A fitted model's guesses for materials that may not exist (not first-principles results).

ML-r2SCAN meta-GGA run on Rb6V2As2S2O9 in C2/c finished: mean electron effective mass = 11 m_e
ML-r2SCAN meta-GGA run on Li-doped Cu at 850 K finished: free energy of segregation to grain boundaries = -0.2 eV
ML-r2SCAN+rVV10 run on amorphous Hf47La31Zr22 oxide (remark: a learned potential made the glass) finished: formation energy = -3.8 eV/atom
ML-r2SCAN meta-GGA run on IrPt4Cu3 in I4/mmm finished: phonon-limited resistivity at 300 K = 19 μΩ cm